potassium cerium bismuth telluride (K3CeBi2Te6) in C2/m, No. 12 by ML-r2SCAN+rVV10 -> estimated electronic band gap 1.07 eV
manganese indium aluminum oxide (MnInAlO4) in Cmcm, No. 63 by ML-r2SCAN+U -> estimated electronic band gap 1.18 eV